Machine-learning estimates, not calculations

Q: What does ML-predicted r²SCAN+rVV10 give for a R-3m MoB2(10-14)/I4/mmm OsAl2(001) stack (remark: this method failed a lab check: work of separation)?
A: The work of separation W_sep is 3.2 J m⁻².

Task: estimate the ML-predicted r²SCAN+rVV10 result for an I4/mcm Pt3Ge(101)/Fm-3m SrCl2(111) stack (remark: this method failed a lab check: work of separation).
Answer: work of separation W_sep 0.5 J m⁻²